Compound & Method & Result \\
\hline
AlSb–MgSe heterointerface on a (110) GaAs substrate & ML-HSE06 + SOC & predicted band gap E$_g$ of AlSb 0.56 eV \\
In0.125Ga0.875As/GaP on Al0.8125Ga0.1875As(110) & ML-HSE06 + SOC & predicted band gap E$_g$ of In$_{0.125}$Ga$_{0.875}$As 1.11 eV \\
Hg$_x$Cd$_{1-x}$S (x = 0.1875)–GaAs$_{1-x}$Sb$_x$ (x = 0.5625) heterointerface on a (110) AlAs$_{0.5}$Sb$_{0.5}$ substrate & ML-HSE06 + SOC & predicted band gap E$_g$ of Hg$_{0.1875}$Cd$_{0.8125}$S 1.69 eV \\
In0.1875Ga0.8125As0.6875P0.3125/In0.375Al0.125Ga0.5As0.5625P0.4375 on GaAs(001) & ML-HSE06 + SOC & predicted band gap E$_g$ of In$_{0.1875}$Ga$_{0.8125}$As$_{0.6875}$P$_{0.3125}$ 1.38 eV \\
Si0.25Ge0.65625Sn0.09375/AlAs0.9375Sb0.0625 on GaAs(110) & ML-HSE06 + SOC & predicted band gap E$_g$ of Si$_{0.25}$Ge$_{0.65625}$Sn$_{0.09375}$ 0.66 eV \\
In$_{0.0625}$Al$_{0.6875}$Ga$_{0.25}$N–In$_{0.125}$Al$_{0.625}$Ga$_{0.25}$N heterointerface on a (0001) Al$_{0.1875}$Ga$_{0.8125}$N substrate & ML-HSE06 + SOC & predicted band gap E$_g$ of In$_{0.0625}$Al$_{0.6875}$Ga$_{0.25}$N 4.31 eV \\
GaP$_{1-x}$Sb$_x$ (x = 0.4375)–AlAs heterointerface on a (001) GaAs substrate & ML-HSE06 + SOC & predicted band gap E$_g$ of GaP$_{0.5625}$Sb$_{0.4375}$ 1.31 eV \\
Zn$_x$Cd$_{1-x}$Se (x = 0.6875)–Zn$_{0.875}$Cd$_{0.125}$S$_{0.75}$Te$_{0.25}$ heterointerface on a (001) AlAs substrate & ML-HSE06 + SOC & predicted band gap E$_g$ of Zn$_{0.6875}$Cd$_{0.3125}$Se 1.89 eV \\
AlAs$_{1-x}$Sb$_x$ (x = 0.3125)–GaAs$_{1-x}$Sb$_x$ (x = 0.25) heterointerface on a (110) GaAs substrate & ML-HSE06 + SOC & predicted band gap E$_g$ of AlAs$_{0.6875}$Sb$_{0.3125}$ 1.15 eV \\
AlAs$_{1-x}$Sb$_x$ (x = 0.125)–In$_x$Al$_{1-x}$As (x = 0.375) heterointerface on a (110) Ge substrate & ML-HSE06 + SOC & predicted band gap E$_g$ of AlAs$_{0.875}$Sb$_{0.125}$ 1.55 eV \\
GaAs0.875Sb0.125/In0.125Ga0.875As0.5625P0.4375 on In0.625Al0.375As(001) & ML-HSE06 + SOC & predicted band gap E$_g$ of GaAs$_{0.875}$Sb$_{0.125}$ 0.461 eV \\
AlAs$_{1-x}$P$_x$ (x = 0.125)–GaAs$_{1-x}$P$_x$ (x = 0.625) heterointerface on a (001) GaAs$_{0.375}$P$_{0.625}$ substrate & ML-HSE06 + SOC & predicted band gap E$_g$ of AlAs$_{0.875}$P$_{0.125}$ 1.80 eV \\